Estimates from a network trained on simulations:

compound	symmetry	theory	formation energy per atom [eV/atom]
indium(I) selenide	P6_3mc	ML-r²SCAN	-0.3